Estimates, from a fitted model

ML-estimated band gap [eV]
SbBr: 1.12
AgIn0.8Ga0.2GeS4: 2.59
MnMg₂Cl₂O₃: 2.43
Ge0.95Sn0.05O2: 4.52
K0.97Tl0.03EuPSe4 (P21/m): 1.89
Cd₅Be₀.₉₂Mg₀.₀₈O₆: 2.63
Cs₂AgBi₀.₉Sb₀.₁Br₆: 2.14
InP₀.₉₈Sb₀.₀₂: 1.30